Estimated by a model fitted to DFT

compound	functional	work of separation [J/m2]
LiCl(100) on AgCuS(010)	ML-predicted r2SCAN+rVV10	0.27
PtCoO₂(01-12) on PaIr₃(110)	ML-predicted r2SCAN+rVV10	2.92
Zr(10-10) on PtSe₂(0001)	ML-predicted r2SCAN+rVV10	2.41
P63/mmc MoS2(0001) on I41/a SrZnF4(101)	ML-predicted r2SCAN+rVV10	0.27
Ti(10-10) on Co₂MnSi(110)	ML-predicted r2SCAN+rVV10	4.55
YOF(0001) on SrGa₂Te₄(110)	ML-predicted r2SCAN+rVV10	0.34
P6222 TaGe2(0001) on Fd-3m NdMg2(100)	ML-predicted r2SCAN+rVV10	2.55
NdSb(100) on Nb₃B₂(110)	ML-predicted r2SCAN+rVV10	2.4
P4/nmm BiOF(001) on C2/c ZnSiO3(110)	ML-predicted r2SCAN+rVV10	0.65
I4/mcm Ni2B(110) on P4/nmm ZrS(001)	ML-predicted r2SCAN+rVV10	2.33
Ti₂AlC(0001) on YPt₂(111)	ML-predicted r2SCAN+rVV10	4.86
InGaP₂(100) [zincblende (110)] on Sr₃As₄(110)	ML-predicted r2SCAN+rVV10	0.87